Values estimated by a neural network (not first-principles results):

Ca2SiO4(100) covered by LaSeF(10-10) / ML-r2SCAN+rVV10 with HSE06 band edges / valence band lineup (LaSeF measured from Ca2SiO4): 1.52 eV
CuGaS2(101) covered by Cu2ZnGeS4(001) / ML-r2SCAN+rVV10 with HSE06 band edges / valence band lineup (Cu2ZnGeS4 measured from CuGaS2): 0.29 eV